Rough figures, taken from calculations and perturbed at random.

What does approximate HSE06 give for the impurity segregation energy (interface minus bulk Si0.5Ge0.5) of Br as an interstitial at the interface of Si0.5Ge0.5 on Si(110) (1.19×10¹⁴ per cm²) (remark: another sort of site lies lower; the alloy is an ordered stand-in)? -0.06 eV.
Within the approximate HSE06 approximation, the (-/2-) thermodynamic transition level above the valence band edge for N on O's site next to Zn on Al's site in alpha-Al2O3 (R-3c) takes the value 3.40 eV.
In approximate r2SCAN (VASP, relaxed), the dopant segregation energy referenced to the bulk associated with the S-doped a-Ti0.50(Si,Ge)0.50/Si0.5Ge0.5 contact (wide sample 2, dopant on Si site 6 in plane 1, with 3 Ti and 3 Si nearest neighbours) is -2.37 eV.
The (2+/+) thermodynamic transition level above the valence band edge that approximate HSE06 assigns to B on Al's site next to Hf on Al's site in wurtzite AlN (P63mc) is 0.2 eV.
Going by approximate HSE06, the impurity segregation energy (interface minus bulk In0.5Ga0.5P) for Al in place of Ga or In at the interface of In0.5Ga0.5P on GaAs(001) (1.56×10¹⁴ per cm²) should be about 0.0 eV.
The approximate PBE0 prediction for the (0/-) thermodynamic transition level above the valence band edge of a C atom occupying an O lattice site in hexagonal La2O3 (No. 164) is about 4.21 eV.
Based on approximate r2SCAN, the solute-vacancy binding energy (positive = attractive) for Nb migration by the vacancy mechanism in Ta (Im-3m, bcc, on Ta's site, paired with a vacancy of Ta) is estimated at 0.02 eV.
If you need the impurity segregation energy (interface minus bulk GaSb) for Be in place of Ga at the interface of InAs on GaSb(001) (1.33×10¹⁴ per cm²), approximate r2SCAN gives 0.03 eV.
When F on O's site next to N on O's site in anatase TiO2 (I41/amd) (remark: F_O–N_O(+8) may not be converged; F_O–N_O(+6) has rearranged away from the named sites; F_O–N_O(+6) may not be converged) is treated with approximate HSE06, the (8+/6+) thermodynamic transition level below the conduction band edge is 2.09 eV.
The approximate HSE06 data give the E_b (neutral pair from neutral constituents, positive = bound) for a B atom occupying an Al lattice site adjacent to a Li atom occupying an Al lattice site in w-AlN as 0.45 eV.
When Fe on Ga's site next to N on O's site in beta-Ga2O3 (C2/m) is treated with approximate HSE06, the E_b (neutral pair from neutral constituents, positive = bound) is 0.02 eV.
Using approximate HSE06, we find that the relative energy E_rel on an interior Si lattice site (main interface site taken as zero) for C_Ge or C_Si at the Si0.5Ge0.5/Si(111) interface (1.95·10¹⁴ at./cm²) (remark: the alloy is an ordered stand-in) is 0.1 eV.
Approximate r2SCAN | tantalum containing dissolved technetium at 600 kelvin | segregation free energy at grain boundaries (ΔF_seg) | -0.13 eV
The (1 -1 2) in-plane migration barrier for Au_{i} migration in rhombohedral AlLaO3 (q = -1), according to approximate HSE06, is 0.58 eV.
Density functional theory with approximate r2SCAN (VASP, on a learned potential's structure, cutoff ev: 450, mesh ang: 32, semicore: True) puts the grain boundary segregation energy per defect for the P-doped W Σ3(112) GB (substitution at the open site) at about -1.44 eV.
We report the approximate r2SCAN GB segregation energy at the energetically preferred site for tantalum containing dissolved nickel at 700 kelvin as about -1.33 eV.
Going by approximate r2SCAN+rVV10, the W_sep for a film of Cmcm CaSO4 (010) on P4_2/mnm RuIn3 (001) should be about 0.03 J/m².
